ML-r2SCAN predicts that trigonal Sc13In2P2SeS8 in No. 156 has a compression modulus of 92 GPa. ML-r2SCAN+rVV10 with HSE06 band edges predicts that a hexagonal Ti (10-11)/cubic LuNiSb (110) stack (remark: this method failed a lab check) has an n-SBH of 0.23 eV. ML-r2SCAN+rVV10 gives cubic SiC2N4 (100) with a cubic Nb3Sn (111) overlayer (remark: this method failed a lab check) a separation work of 2.27 J/m². ML-r2SCAN gives a neutral Ba vacancy in Ba4Al6O13 in I422 (Ba-rich) an E_form of 9.52 eV. ML-DD-RSH-CAM gives H at an interstitial site (H_{i}) in cubic Y3Rh3Sb4 in No. 220 (remark: further charges may be stable) a (+/0) defect level above the top of the valence band of 0.61 eV. ML-r2SCAN+rVV10 gives bilayer La2Br5 (remark: this method failed a lab check) an interfacial work of separation of 0.232 J/m². ML-r2SCAN gives tetragonal Rb4Mg5Ti2Si3Ag6Te20 in No. 121 an average electron effective mass of 2.47 m_0. ML-r2SCAN predicts that Y3PO7 in Cmcm has a hole eff. mass of 1.64 m_0. ML-r2SCAN gives the (210) surface of cubic LiHfCoSn in No. 216 a surface energy σ of 1.83 J/m². ML-r2SCAN+rVV10 with HSE06 band edges predicts that 1L-PtS2 supported on ZrSiSe (remark: this method failed a lab check) has an n-SBH of 0.79 eV. ML-r2SCAN+rVV10 gives hexagonal NaHg(VO3)Cl2 in No. 194 an average electron effective mass of 3.3 m_0. ML-HSE06 + SOC predicts that the InGaAs (In content 81.25%)/In0.1875Al0.8125As0.5Sb0.5 heterojunction on a (001) InP0.75Sb0.25 substrate (remark: this method failed a lab check) has a conduction band offset of In0.1875Al0.8125As0.5Sb0.5 with respect to In0.8125Ga0.1875As of 1.19 eV.